Estimates for ideal, clean interfaces

crystal; method; remark; ideal work of separation [J/m^2]
BeTe(110) on GeS(100); ML-r2SCAN+rVV10; -; 0.27
B6As(10-11) on BaF2(110); ML-r2SCAN+rVV10; -; 0.42
Hf(0001) on Pt2Si(100); ML-r2SCAN+rVV10; -; 4.44
InF3(10-14) on YCrO3(100); ML-r2SCAN+rVV10; -; 2.53
I4/mcm Cr5B3(101) on Pm-3m SrMnO3(100); ML-r2SCAN+rVV10; this method failed a lab check: work of separation; 3.87
Ni5Ge3(100) on TbAs(100); ML-r2SCAN+rVV10; -; 2.07
TaAs2(20-1) on LiI(100); ML-r2SCAN+rVV10; this method failed a lab check: work of separation; 0.31
Ru(10-11) on Cu15Si4(110); ML-r2SCAN+rVV10; -; 4.62